# Learned estimates of DFT results for known or invented materials (not first-principles results)

Crystal; Symmetry; System; Theory; Remark; Result
Bi6V2BaP2O20; C2/c, no. 15; evaluated at temperature T = 300 K; ML-r²SCAN; -; κL (isotopically pure) 0.91 W m-1 K-1
Ca16Mo15S48Te; P-1; (112) surface; ML-r²SCAN+U; -; surface energy per unit area 0.49 J/m2
PtGeSe (010) [Pca21]/Co3O4 (100) [Fd-3m]; -; -; ML-r²SCAN+rVV10; this method failed a lab check; work of separation 1.60 J/m2
SiGe2Sb3; C2/m; temperature: 300; ML-r²SCAN+rVV10; -; average lattice thermal conductivity κL at 300 K without isotope scattering (Boltzmann transport equation, r2SCAN) 9.6 W m-1 K-1
Ba0.5Ca0.5HfO3/LaScO3 on CaZrO3(001); -; -; an ML model of a dielectric-dependent hybrid+SOC; this method failed a lab check; conduction band lineup (second layer measured from the first layer) 0.77 eV
TaNi3 (001) [Pmmn] deposited on PtAs2 (100) [Pa-3]; -; -; ML-r²SCAN+rVV10 with HSE06 band edges; this method failed a lab check; n-type barrier height 0.26 eV
Bi (0001) deposited on BaF2 (111); -; -; ML-r²SCAN+rVV10; this method failed a lab check; work of separation 0.21 J/m2
MnSe2O5; Pbcn, no. 60; -; ML-r²SCAN; -; estimated band gap 2.36 eV
Cr2Na3F9; P-3m1, no. 164; -; ML-r²SCAN; -; effective mass of a hole (m*h) 23.3 mₑ
amorphous Ag17Ge14Si17S52; -; -; ML-r²SCAN with HSE06's shift; "a learned potential made the glass; this method failed a lab check"; estimated Tauc bandgap Eg 1.69 eV
CsW2NO2F14; Pa-3, no. 205; -; ML-r²SCAN+rVV10; -; effective mass of a hole (m*h) 48 mₑ
Ni2Ga2O5; C2; -; ML-r²SCAN+U; -; formation energy -1.71 eV/atom
In3Si23; Pm-3n, no. 223; -; ML-r²SCAN; -; intraband plasma frequency 2.01 eV
Pb2TeO6; P312, no. 149; -; ML-r²SCAN; -; effective mass of a hole (m*h) 0.91 mₑ
amorphous Zn0.82Zr0.11Al0.07O0.526N0.413; -; -; ML-r²SCAN with HSE06's shift; "a learned potential made the glass; this method failed a lab check"; estimated Tauc bandgap Eg 2.25 eV
NbAl3–Si (111) interface, with segregated Ba; -; -; ML-r²SCAN with HSE06 band edges; this method failed a lab check; n-type barrier height 0.41 eV
Ba3As6O6N8; P-3, no. 147; vacant nitrogen site; ML-r²SCAN with HSE06 band edges; further charges may be stable; E(0/-) - E_VBM 2.34 eV
Ge0.9375Sn0.0625–Si heterointerface, coherently strained to (001)-oriented Si; -; -; ML-HSE06+SOC; this method failed a lab check; valence band lineup (first layer measured from the second layer) 1.20 eV
bilayer RhNiSe4; -; -; ML-r²SCAN+rVV10; this method failed a lab check; work of separation 0.672 J/m2
SbAs4O12; C2/c, no. 15; -; ML-r²SCAN; -; formation energy -1.18 eV/atom
amorphous Cu88Ge12 oxide; -; -; ML-r²SCAN; a learned potential made the glass; static relative permittivity 12.6
Pbcn W2C(101) on R-3m CaGa2As2(10-14); -; -; ML-r²SCAN+rVV10 with HSE06 band edges; this method failed a lab check; n-type barrier height 0.73 eV
Sn4Cu3MgSr2; P-4m2, no. 115; -; ML-r²SCAN; -; estimated band gap 0.00 eV
Ca2Mn3O8; C2/m, no. 12; -; ML-r²SCAN+U; -; CBM effective mass 3.0 mₑ